Machine-learning estimates, not calculations

quartz-type GeO2, single Sr atom replacing Ge and O substituting for Ge side by side | surrogate HSE06 (remark: shallow levels aren't counted) | thermodynamic charge transition level (-1/-2) from the valence band 3.24 eV
4H-SiC (P63mc), Cu interstitial beside a B_C substitution | ML-estimated HSE06 | complex binding energy with E_F at the conduction band's bottom 0.26 eV
θ-Al2O3 (C2/m), V_O-Fe_i complex | surrogate HSE06 | complex binding energy for total charge 0 0.9 eV
diamond cubic Si (Fd-3m), La_Si-P_Si complex | ML-HSE06 (remark: shallow levels aren't counted) | +2/+1 level, VBM-referenced 0.16 eV
zinc-blende GaAs (F-43m), nearest-neighbor pair of an extra, interstitial Na atom and a Zr atom occupying a Ga site | ML-predicted HSE06 (remark: shallow levels aren't counted) | +2/0 thermodynamic level (from VBM) 1.22 eV
crystalline InGaZnO4, with Ga and Zn ordered in rows, Be on Zn's site next to Si on Ga's site | ML-HSE06 (remark: shallow levels aren't counted) | location of ε(+2/+1) above the valence band edge 0.06 eV
wurtzite GaN, one Ni atom in an interstitial position in the first coordination shell of substitutional Ca on the Ga site | surrogate HSE06 | binding energy of the pair in charge state 0 0.9 eV
HfSiO4 (I41/amd), Ar_int [0], zircon-type | surrogate HSE06 | energy barrier for diffusion (excluding formation) 0.13 eV
anatase TiO2, Li on Ti's site next to a vacancy of Ti | ML-estimated HSE06 | binding energy when E_F lies at the conduction band's bottom -0.83 eV
ZrSiO4, diffusing Bi interstitials in the +3 charge state, zircon-type | estimated r2SCAN | migration barrier 1.13 eV
monoclinic HfO2 (P21/c), Ta on Hf's site next to interstitial Cu | estimated HSE06 | binding energy (positive if they attract) (Ta_Hf(0) + Cu_i(0) → Ta_Hf–Cu_i(0)) 0.66 eV
monoclinic ZrO2, Nb on Zr's site next to Te on O's site | ML-HSE06 (remark: shallow levels aren't counted) | location of ε(+7/+5) above the valence band edge 0.52 eV
bixbyite Y2O3, F_O-I_O pair | ML-estimated HSE06 (remark: shallow levels aren't counted) | +4/+3 charge-state transition energy above the VBM 0.25 eV
α-quartz SiO2, C at a Si site paired with Y in place of one Si atom | surrogate HSE06 | equilibrium binding energy at mid-gap 1.08 eV
BN (F-43m), +3 state of interstitial Co, zinc-blende | ML-r2SCAN | kinetic barrier to long-range diffusion 3.11 eV
rhombohedral LaAlO3, Fe on Al's site next to Sn on Al's site | surrogate HSE06 (remark: shallow levels aren't counted) | depth of the +2/+1 level below the CBM 4.61 eV